Note: every value here is a machine-learned estimate of the named method's result; none was calculated or measured. Some random noise has been added.

The estimated r2SCAN minimum segregation energy (interface minus semiconductor interior, at the most favourable site) for the TiSi2/Ge(001) heterointerface hosting the Au_i defect (remark: an idealized interface) is -3.20 eV.
The value we adopt for the estimated r2SCAN segregation energy of Sn at a site normally held by Si at the boundary between Si(110) and a film of IrSi (remark: an idealized interface) is -0.6 eV.
According to estimated r2SCAN, the dopant segregation energy (positive if the dopant prefers the semiconductor interior to every interface site) for interstitial vanadium at an interface site in the Ir2Si/Ge(111) stack (remark: an idealized interface) equals -3.00 eV.
For a system consisting of a single S interstitial located at the Si(001)/alpha-FeSi2 boundary (remark: an idealized interface), the estimated r2SCAN segregation energy per atom (most stable interface position minus a position inside the semiconductor) is -2.61 eV.
At the estimated r2SCAN level, the bulk-to-interface transfer energy (dopant energy at the best interface site minus that in the semiconductor) for Bi occupying one Si site at the Si(001) face beneath a layer of amorphous Zn0.7Zr0.3O1.3 (remark: an idealized interface; a learned potential made the glass) is about -1.3 eV.
Next is the Sc interstitial at the PdBi2 (relaxed from COD 9012855)/SiGe(110) interface (remark: an idealized interface), where estimated r2SCAN puts the segregation energy per atom (most stable interface position minus a position inside the semiconductor) at -2.4 eV.
Next is the Hf interstitial in the interfacial region of CaSi/Si(110) (remark: an idealized interface), where estimated r2SCAN puts the interface segregation energy (referenced to the dopant inside the semiconductor, negative if the best interface site attracts it) at -0.8 eV.
The table lists the estimated r2SCAN solute segregation energy (energy with the dopant at its preferred interface site less that with it in the semiconductor) for Zn substituting for Si at the junction of Pt2Si and Si(111) (remark: an idealized interface) as -0.6 eV.
